(3-2-11) trigonal Na<sub>2</sub>Ir<sub>12</sub>As<sub>7</sub> surface (P-3, no. 147) by ML-DFT-r2SCAN => r²SCAN adsorption energy of O 0.19 eV
AsPt2Hg4 (C2/m), (20-1) surface by an ML model of the study of adsorption in HSE06+D4 (starting from r2SCAN+rVV10's structures) => H adsorption energy (HSE06+D4) -0.14 eV
(10-1) monoclinic Sr<sub>3</sub>Pt<sub>2</sub>Sn<sub>4</sub> surface (C2/m, no. 12) by ML-RPBE => DFT-RPBE adsorption energy E<sub>ads</sub> of N 0.67 eV
(01-11) trigonal Zr<sub>21</sub>Sc<sub>6</sub>Re<sub>4</sub>N<sub>8</sub>O<sub>24</sub> surface (P-3, no. 147) by ML-RPBE => DFT-RPBE adsorption energy E<sub>ads</sub> of O -1.78 eV